Machine-learning estimates, not calculations

Ni$_{2}$Ge(100) with a MnIr(110) overlayer by surrogate r2SCAN+rVV10 => work of separation 3.85 J/m²
BaPbO$_{3}$(121) with a NbSb$_{2}$(001) overlayer by surrogate r2SCAN+rVV10 (remark: this method failed a lab check: work of separation) => work of separation 4.16 J/m²
tetragonal HfO$_{2}$(001) with a TiW(100) [bcc (100)] overlayer by surrogate r2SCAN+rVV10 (remark: this method failed a lab check: work of separation) => work of separation 2.35 J/m²
P63/m AcCl3(10-10) on R-3m RbYS2(11-20) by surrogate r2SCAN+rVV10 => work of separation 0.49 J/m²
Ge$_{4}$As$_{2}$Te$_{7}$(0001) with an Yb(111) overlayer by surrogate r2SCAN+rVV10 (remark: this method failed a lab check: work of separation) => work of separation 1.42 J/m²
ZnSnP$_{2}$(110) with a ZrOS(110) overlayer by surrogate r2SCAN+rVV10 => work of separation 1.27 J/m²
ScNi$_{2}$(100) with a Ni$_{2}$B(101) overlayer by surrogate r2SCAN+rVV10 => work of separation 4.05 J/m²
InGaSb$_{2}$(100) [zincblende (110)] with a NbRuSb(110) overlayer by surrogate r2SCAN+rVV10 => work of separation 2.2 J/m²
AlTaO$_{4}$(010) with an AgScO$_{2}$(01-12) overlayer by surrogate r2SCAN+rVV10 => work of separation 1.64 J/m²
Ba$_{3}$TiS$_{5}$(001) with a Ta$_{3}$B$_{2}$(110) overlayer by surrogate r2SCAN+rVV10 (remark: this method failed a lab check: work of separation) => work of separation 1.45 J/m²
La(111) on ZrO$_{2}$(100) (polar orthorhombic hafnia type) by surrogate r2SCAN+rVV10 (remark: this method failed a lab check: a work of adhesion's change between two substrates) => work of separation 1.8 J/m²
I4/mmm Y2BiO2(103) on P-3m1 La2O3(01-11) by surrogate r2SCAN+rVV10 (remark: this method failed a lab check: work of separation) => work of separation 1.12 J/m²